Machine-learning estimates, not calculations

At the ML-predicted r²SCAN level, C migration by the interstitial mechanism in HfO2 (Pca21) (polar orthorhombic, charge 0) shows a migration barrier of 1.39 eV.